ZrOCo2 (Pmmn) by ML-PBEsol → shear modulus 75 GPa
TlMgI3 (Pnma), (100) surface by ML-r2SCAN → ionization potential 6.18 eV
CaSrBaP2 (Ibam) by ML-r2SCAN+rVV10 → electron effective mass 0.46 m_e
SnCoHfLi (R32) by ML-r2SCAN → bulk modulus 120 GPa
amorphous Ti–Ni–Al alloy (48 at.% Ti, 44 at.% Ni and 8 at.% Al) by ML-r2SCAN (remark: a learned potential made the glass; the modulus is about 15% above a fully relaxed glass's) → Young's modulus 112 GPa
a-Mg–Ge–S (9 at.% Mg, 11 at.% Ge and 80 at.% S) by ML-r2SCAN+D3 (remark: a learned potential made the glass) → formation energy -0.23 eV/atom
Nb4SnBa23O32 (Cm) by ML-r2SCAN → predicted band gap 0.31 eV
GaZnCuSe3 (Cm), (001) face, from the bulk band edges by ML-r2SCAN → ionization potential 4.79 eV
AgDyBaSe3 (Cmcm), (130) face, from the bulk band edges by ML-HSE06 (remark: 4f levels left out) → ionization potential 4.62 eV
ZrHfO4 (P-1), Br-for-O substitution by ML-r2SCAN with HSE06 band edges (remark: further charges may be stable) → transition level above valence band (+1/0) 4.79 eV
InBiBa2Se5 (Cmc21), Cd-for-Bi substitution by ML-r2SCAN+rVV10 with HSE06 band edges (remark: further charges may be stable) → transition level above valence band (0/-1) 0.30 eV
amorphous Si39B31Na30 oxide by ML-r2SCAN+rVV10 (remark: a learned potential made the glass) → density 2.22 g/cm³